Surrogate-model predictions

At the ML-predicted r²SCAN+rVV10 level, a BaZnO2(0001)/PbF2(110) junction shows a work of separation (WoS) of 0.83 J/m^2. According to ML-predicted r²SCAN+rVV10, a LuPd(110)/BaSiO3(001) junction (remark: this method failed a lab check: work of separation) has a work of separation (WoS) of 1.49 J/m^2. According to ML-predicted r²SCAN+rVV10, a PdTe2(0001)/NbB(111) junction has a work of separation (WoS) of 2.05 J/m^2. According to ML-predicted r²SCAN+rVV10, I4/mmm Ca4Sb2O(001) on Pcca BiGaO3(001) has a work of separation (WoS) of 0.7 J/m^2.